All results below come from a machine-learned surrogate that estimates what the named method would give; none is a calculation or measurement. Some random noise has been added.

For reference, the ML-estimated DFT-r2SCAN work of separation (relaxed separated slabs minus the joined interface, per unit area, with the impurity on its preferred side) for nickel(111) on silicon nitride (0001) (α-silicon nitride type) with H at 0.44 monolayer coverage trapped beneath the film (remark: not checked against measurements) is 1.4 J m⁻².
ML-estimated DFT-HSE06 | the defect in Ge made by adding an extra Mn atom between lattice sites to the GaV complex (remark: all defects neutral) | incremental interstitial binding energy | 3.9 eV
Using ML-estimated r2SCAN+rVV10, we find that the relaxed interfacial work of separation for the interface between palladium(111) and silicon nitride (10$\bar{1}$0) (β-silicon nitride type) containing a sheet density of 5.7e14 Cl atoms per cm² (remark: this method failed its lab check) is 1.22 J m⁻².
In this work, the work of separation for a film of beryllium(0001) on B-terminated aluminium diboride-type tantalum diboride (0001) with 3.5 H atoms per square nanometre at the interface (remark: not checked against measurements) at the ML-estimated DFT-r2SCAN level is 1.35 J m⁻².
This section concerns the rhodium(001)/bixbyite-type scandium oxide (110) interface with Cl at 1/4 monolayer coverage (remark: not checked against measurements), whose relaxed work of separation (cost per unit area of detaching the film, with the impurity on the more favourable face) in ML-estimated DFT-r2SCAN is 0.3 J m⁻².
Entry for an interface holding Si at an areal density of 2.0 nm^-2 between iridium(111) and B-type pentoxide-type tantalum pentoxide (111) (remark: not checked against measurements): ML-estimated DFT-r2SCAN work of separation (relaxed separated slabs minus the joined interface, per unit area, with the impurity on its preferred side) = about 0.7 J m⁻².
Modelling one Na atom in an interstitial position at the silicon(100) face beneath a layer of a-HfTiO$_{4}$ (remark: an idealized interface; a learned potential made the glass) with ML-estimated DFT-r2SCAN, one finds that the dopant segregation energy is about -3.9 eV.
The ML-estimated r2SCAN+rVV10 work of adhesion (energy per area to part the interface into relaxed surfaces, leaving the impurity where the energy is lower) for the copper(111)/Co2Si-type dinickel silicide (210) boundary decorated with 4.8e14 C atoms per square centimetre (remark: this method has passed no lab check, and failed one on pairs that react) is 3.19 J m⁻².
[ML-estimated r2SCAN+rVV10] The interfacial work of separation for ruthenium(0001) in contact with B-terminated aluminium diboride-type vanadium diboride (0001) across an interface containing 0.78 ML of Zr (remark: this method has passed no lab check, and failed one on pairs that react) is 5.5 J m⁻².
Within the ML-estimated DFT-r2SCAN approximation, the segregation energy (energy change on moving the dopant from inside the semiconductor to its most stable interface site) for an interstitial F atom sitting between the Ti$_{2}$AlC film and the SiGe(100) surface (remark: an idealized interface) takes the value -1.48 eV.
The ML-estimated DFT-HSE06 value of the E_bind (positive = bound) for neutral pair from neutral constituents for gold in an interstitial position neighboring hydrogen in an interstitial position in monoclinic zirconium dioxide (P21/c) is about 2.3 eV.
Checked the ML-estimated DFT-HSE06 binding energy (positive if they attract) (between neutral defects) for a magnesium-for-silicon substitution next to interstitial platinum in zincblende GeSi (an ordered alloy) and got 1.8 eV.
The table lists the ML-estimated r2SCAN+rVV10 relaxed work of separation for a layer of ruthenium(0001) on a substrate of Pd-terminated delafossite-type PdCoO$_{2}$(0001) with Cl at 1/4 monolayer coverage sandwiched between them (remark: this method has passed no lab check, and failed one on pairs that react) as 1.84 J m⁻².
